Output of a DFT surrogate for real and hypothetical materials (not calculations)

When V4Co2ReN9 (space group P4/mbm, tetragonal) is calculated with ML-r²SCAN, the electron-phonon resistivity at 300 K is 67 uOhm cm.
We ran ML-r²SCAN on DyWGe (space group I41md, tetragonal) (remark: 4f levels left out) and found that its estimated electronic band gap is 0.00 eV.
We ran ML-r²SCAN on the (112) Sr2ZnAl7 surface (space group P-4m2, tetragonal) and found that its surface energy γ is 0.87 J/m².
We ran ML-r2SCAN+rVV10 on Na6Li12Mg3Ge5Te11Se3 (space group P212121, orthorhombic) (remark: without LO-TO splitting) and found that its ω_max(Γ) is 424 cm⁻¹.